Rough figures, taken from calculations and perturbed at random.

Within approximate DFT-r2SCAN, the migration barrier (within the (0 0 1) plane) for diffusion of interstitial Sn in La2O3 (No. 164, hexagonal, 4+ charge state) comes to about 1.54 eV.
Note on N migration by the interstitial mechanism in Mo (Im-3m, bcc): migration barrier (in all three dimensions) with approximate DFT-r2SCAN is 0.68 eV.
The approximate DFT-r2SCAN value of the migration barrier (along [1 -1 0]) for diffusion of interstitial Sb in SnO2 (No. 136, rutile, 3+ charge state) is 1.6 eV.
Approximate DFT-HSE06 puts the migration barrier (within the (0 0 1) plane) for diffusion of interstitial P in ZnO (3+ charge state) (remark: In r2SCAN a form with the displaced host atom further from the guest, or the host further rearranged, lies up to 0.3 eV below the lowest compact form; At the lowest form or the saddle a carrier is only weakly bound, and spreads over much of the supercell) at 1.3 eV.
Estimated migration barrier (within the (1 0 0) plane) for diffusion of interstitial Mn in HfO2 (No. 14, monoclinic, 3+ charge state, unpaired electrons: 4) (approximate DFT-r2SCAN): about 2.87 eV.
Going by approximate DFT-r2SCAN, the migration barrier (in all three dimensions) for V_{Te}-mediated Cl_{Te} diffusion in CdTe (1+ charge state) (remark: The lowest form's or the saddle's largest moves, in the smaller cell and then in HSE06, add up to over 0.8 Å, so HSE06's value is less sure) should be 1.4 eV.
[approximate DFT-r2SCAN] The migration barrier (within the (0 0 1) plane) for diffusion of interstitial F in SiC (No. 186, 4H, 1+ charge state) is 2.05 eV.
Result for diffusion of interstitial Cl in GeO2 (No. 152, α-quartz, 1- charge state), approximate DFT-r2SCAN level, migration barrier (along [0 0 1]): about 0.51 eV.
